crystal  space group  functional  bulk modulus B [GPa]
Tc8RhGe  Amm2  ML-DFT-r2SCAN  295
MnAsO4 (manganese(III) arsenate)  Cmmm  ML-r²SCAN+U  192
LuPaO4  P4/mmm  ML-DFT-r2SCAN  222
Ca3Ag4As4  Immm  ML-DFT-r2SCAN  68
BaTh10MgSb12  P63/mmc  ML-DFT-r2SCAN  71
LiSc2PSe2  R-3m  ML-r²SCAN+rVV10  64
HfFeCu2Sn4  P4mm  ML-DFT-r2SCAN  95
ThPt2B2C  I4/mmm  ML-DFT-r2SCAN  229
Li2Sn3Si2Sb  Imm2  ML-DFT-r2SCAN  46.9
Rb2PbPuSe4  P2/m  ML-DFT-r2SCAN  32.1
Y5Au2Sn  I4/mcm  ML-DFT-r2SCAN  68
H2CuSiS4  Pmn21  ML-DFT-r2SCAN  29.6
C3FeN4  Cmmm  ML-DFT-r2SCAN  77
Sc4ZrIn  Pmmm  ML-DFT-r2SCAN  66
Zn25Al2O28  R-3m  ML-DFT-r2SCAN  182
AgCuZnSnO4  Pmm2  ML-r²SCAN+rVV10  126
Sc3MgIn2  P-3m1  ML-r²SCAN+rVV10  69
SrSm2Ga2O7  Cc  ML-DFT-r2SCAN  156
Sr3Ag2Ge4  C2/m  ML-r²SCAN+D4  53
ZnAlCr4S8  F-43m  ML-DFT-r2SCAN  91
CaNiGe2O6  C2/m  ML-r²SCAN+U  107
Zn2AlTa3O11  P-1  ML-DFT-r2SCAN  187
Ba5P8  C2/m  ML-DFT-r2SCAN  42.3
Ca4NS  P2/m  ML-r²SCAN+rVV10  36.0
Ti2V5Mo2  C2/m  ML-DFT-r2SCAN  157
NiCoN4  P2_1/c  ML-DFT-r2SCAN  201
LiPdScTi  F-43m  ML-DFT-r2SCAN  93
Co8Cu2SnGeSe16  R3m  ML-DFT-r2SCAN  90
ScMnNbSnPt2  P-3m1  ML-DFT (LDA)  172
Sr2Fe3In2  C2/m  ML-DFT-r2SCAN  46.9
LiDyO2  I4_1/amd  ML-DFT-r2SCAN  112
LiNi4Ag2O10  C2/m  ML-DFT-r2SCAN  116